Estimated by a model fitted to DFT

crystal; method; remark; work of separation per unit area [J/m^2]
Pd₃Te₂(021) (Cmcm) deposited on Ni₂Si(001) (Pnma); ML-estimated r²SCAN+rVV10; -; 2.87
Zr₃AlN(010) (Cmcm) deposited on CuInO₂(011̄2) (R3̄m); ML-estimated r²SCAN+rVV10; this method failed a lab check: work of separation; 3.94
I4/mcm CoSn2(110) on Im-3m Nb(110); ML-estimated r²SCAN+rVV10; -; 3.21
ScNi₂(110) (Fd3̄m) deposited on CdSe(112̄0) (P6₃mc); ML-estimated r²SCAN+rVV10; this method failed a lab check: work of separation; 2
Bi₂Sn₂O₇(110) (Fd3̄m) deposited on ZrO₂(110) (Pca2₁); ML-estimated r²SCAN+rVV10; -; 1.65
HfTe₂(0001) (P3̄m1) deposited on CaIn₂P₂(0001) (P6₃/mmc); ML-estimated r²SCAN+rVV10; this method failed a lab check: work of separation; 0.91
PtAl(111) (P2₁3) deposited on Yb(111) (Fm3̄m); ML-estimated r²SCAN+rVV10; -; 3.7
Pbcn FeAl3Si2(001) on I-42d CuInTe2(001); ML-estimated r²SCAN+rVV10; this method failed a lab check: work of separation; 1.82
Hf₂Si(101) (I4/mcm) deposited on Na₂PtO₂(011) (Immm); ML-estimated r²SCAN+rVV10; this method failed a lab check: work of separation; 1.52
TiSi₂(001) (Cmcm) deposited on TiAl₃(001) (I4/mmm); ML-estimated r²SCAN+rVV10; -; 3.14
HoAs(100) (Fm3̄m) deposited on IrSi(011) (Pnma); ML-estimated r²SCAN+rVV10; -; 1.81
AgAuF₄(100) (I4/mcm) deposited on Ba₂ZnO₃(001) (C2/c); ML-estimated r²SCAN+rVV10; -; 1.05